Estimated by a model fitted to DFT

1. Ag<sub>3</sub>AsS<sub>3</sub>(11-20) (R3c)/TlSe(100) (I4/mcm): ML-predicted r²SCAN+rVV10 work of separation 0.39 J m⁻²
2. Fm-3m LuS(100) on Fm-3m Rh(110): ML-predicted r²SCAN+rVV10 work of separation 3.57 J m⁻²
3. Cu(111) on BeO(11−20) (wurtzite structure): ML-predicted r²SCAN+rVV10 (remark: this method failed a lab check: a work of adhesion's change between two substrates) work of separation 0.72 J m⁻²
4. P4/mmm NbRu(101) on P-6m2 ZrTe(10-10): ML-predicted r²SCAN+rVV10 work of separation 1.98 J m⁻²
5. ScAl<sub>3</sub>(110) (Pm-3m)/YSi<sub>2</sub>(10-10) (P6/mmm): ML-predicted r²SCAN+rVV10 work of separation 2.32 J m⁻²
6. PdTe<sub>2</sub>(0001) (P-3m1)/Pt(111) (Fm-3m): ML-predicted r²SCAN+rVV10 work of separation 2.28 J m⁻²
7. Dy(10-10) (P6<sub>3</sub>/mmc)/Li<sub>3</sub>N(10-10) (P6/mmm): ML-predicted r²SCAN+rVV10 (remark: this method failed a lab check: work of separation) work of separation 1.49 J m⁻²
8. RbF(100) (Fm-3m)/SnO(001) (P4/nmm): ML-predicted r²SCAN+rVV10 work of separation 0.17 J m⁻²
9. Fm-3m Au(111) on Pm-3m ScPd3(111): ML-predicted r²SCAN+rVV10 work of separation 3.01 J m⁻²
10. Co<sub>2</sub>B(211) (I4/mcm)/Tl(10-10) (P6<sub>3</sub>/mmc): ML-predicted r²SCAN+rVV10 work of separation 1.83 J m⁻²
11. SrPd<sub>2</sub>(111) (Fd-3m)/ZnS(110) (F-43m): ML-predicted r²SCAN+rVV10 (remark: this method failed a lab check: work of separation) work of separation 1.14 J m⁻²
12. Pbcn MgNb2O6(100) on R-3 CaPdF6(01-12): ML-predicted r²SCAN+rVV10 work of separation 0.81 J m⁻²